A fitted model's guesses for known or invented materials (not calculations)

With ML-r²SCAN+rVV10, we obtain for AgSn4Se6 (silver tin selenide) (space group Cm, monoclinic) (remark: without LO-TO splitting) a highest zone-center phonon of 201 cm-1.